According to ML-r2SCAN, Y3Al4Ga2Pd15 [Immm, No. 71] has a Drude plasma frequency of 3.53 eV.